These calculated values have been blurred a little, so none is exact.

As for substitutional P on Ge site 3 (5 Ti, 1 Ge and 1 Si neighbors) in the amorphous Ti0.50(Si,Ge)0.50 contact film on Si0.5Ge0.5 (sample 13), the ΔSBH for electrons with approximate HSE06 + SOC comes out at -0.02 eV.
Here the ΔSBH for electrons for sample 14 of the contact of amorphous Ti0.50Si0.50 on silicon with Si replaced by Se at plane 2, site 1 (4 Si neighbours) is given by approximate r2SCAN (VASP, relaxed) as -0.02 eV.
With approximate r2SCAN (Ansatz, on VASP's structure), the ΔSBH for electrons for the Si/amorphous Ti0.50Si0.50 interface (sample 15) with B in place of Si at site 1 of layer 1 (neighboring atoms: 2 Ti and 3 Si) is about 0.08 eV.
The value we adopt for the approximate HSE06 (VASP, unrelaxed, k points: 2) ΔSBH for electrons of As for Si in the film (site 3, with 7 Ti and 2 Si as neighbours) at a contact of amorphous Ti0.50(Si,Ge)0.50 on Si0.5Ge0.5, sample 2 is -0.01 eV.
The value we adopt for the approximate r2SCAN (Ansatz, unrelaxed, k points: 4) ΔSBH for electrons of C for Si in plane 3 (site 2, with 4 Si as neighbours) at a contact of amorphous Ti0.50Si0.50 on Si, sample 26 is 0.1 eV.
Estimated ΔSBH for electrons for the Si/amorphous Ti0.50Si0.50 interface (sample 6) with Al in place of Si at site 3 of layer 1 (neighboring atoms: 4 Ti and 2 Si) (approximate HSE06 (VASP, unrelaxed)): 0.13 eV.
